* CoSc6AlO12 (space group R-3), at 300 kelvin: ML-r2SCAN+U isotopically pure κ_ph 18.3 W/m·K